A fitted model's guesses for known or invented materials:

[ML-HSE06] glassy Te0.62Si0.25Ge0.13 (remark: a learned potential made the glass): estimated band gap excluding tail states = 1.58 eV
[ML-r2SCAN] La2Nb3InO15 (P-1): E_form = -2.62 eV per atom
[ML-r2SCAN] Ca7LaN3 (P3m1): E_form = -0.77 eV per atom
[ML-r2SCAN] LiPtNi2 (Fm-3m): intrinsic resistivity at 300 K = 7.0 uOhm cm
[ML-r2SCAN+rVV10] KIrSb2 (Cmcm): estimated E_gap = 0.00 eV
[ML-r2SCAN] GdPaSn2V8O28 (P21/m): hole effective mass mp* = 9.4 mₑ
[ML-r2SCAN] InGa14PO24(1 0 0) slab (P1): surface formation energy = 0.69 J/m2
[ML-r2SCAN+rVV10 with HSE06 band edges] Cd2Ge2As3P (C2), Si dopant on an As site (SiAs) (remark: further charges may be stable): acceptor ionization energy (0/−) = 0.06 eV
[ML-HSE06 + spin-orbit coupling] GaSb0.9375As0.0625/In0.6875Ga0.3125As0.625Sb0.375 on a (001) GaSb substrate (remark: this method failed a lab check): barrier height for electrons going from GaAs0.0625Sb0.9375 to In0.6875Ga0.3125As0.625Sb0.375 = -0.59 eV
[ML-r2SCAN+rVV10] Ca2Te2Se2Cl4O7 (C2/m): E_form = -1.61 eV per atom
[ML-r2SCAN+rVV10 with HSE06 band edges] Pnnm PtGe2(010)/I-42d CdSnAs2(110) interface (remark: this method failed a lab check): Schottky barrier Φn = -0.23 eV
[ML-r2SCAN] In5PdBi3 (P63/mcm): bulk elastic modulus = 50.0 GPa